compound; space group; case; theory; result
Hf2CuSiGe2Rh2; F-43m; -; ML-r2SCAN; lightness in the CIE L*a*b* color space 74
HfZr3Ru4; Pmmm; -; ML-r2SCAN; interband contribution to ε2 at 5 eV 15
In2AsSe; R-3m; -; ML-r2SCAN; Debye temperature TD 265 K
InMoN3; R3c; -; ML-r2SCAN; 13 component of the elastic stiffness tensor in Voigt notation 103 GPa
BaGaF5; P212121; -; ML-r²SCAN shifted to the HSE06 gap; theoretical maximum power conversion efficiency of a 0.5 μm thick solar cell from direct absorption 0 %
(10-10) LuRuAsO6 surface; P-31c; -; ML-r2SCAN; estimated surface gap 0.3 eV
ScNb2Al; P-3m1; -; ML-r2SCAN; smallest intraband plasma frequency 2.6 eV
CrPt4MgGa2; P4/mmm; -; ML-r2SCAN; highest spin moment in any atom-centred sphere 3.4 Bohr magnetons
CaSc3Zn; Pm-3m; -; ML-r²SCAN+rVV10; lightness in the CIE L*a*b* color space 77
Sr3ScNb2O9; P-3m1; -; ML-r2SCAN; universal anisotropy index (5G_V/GR + KV/KR − 6) 0.12
VSbS9; C2/c; calculated at 300 K; ML-r²SCAN+rVV10; specific-heat-weighted anharmonic phonon linewidth in percent of frequency 2.0
SnI2O6F2; P21; -; ML-r²SCAN + spin-orbit coupling; valence-band spin-splitting energy 2.0 meV
Ba3CaTe4; Cmmm; -; ML-r²SCAN+rVV10 and r²SCAN; binding energy of the hole polaron 37 meV
KLiMgO3; Cmcm; -; ML-r²SCAN+U shifted to the HSE06 gap; estimated onset–gap separation (E_onset − E_gap) 0.27 eV
Ca2Al2O5; Ima2; (110) surface, from the bulk band edges; ML-HSE06; EA -0.6 eV
Mg2Zn3OS4; Ama2; -; ML-GW (G0W0 from r²SCAN); estimated smallest direct gap 4.0 eV